BiSc(PO4)2 (P-3m1, trigonal) by ML-r2SCAN meta-GGA -> mn* parallel to the (001) plane 0.90 m₀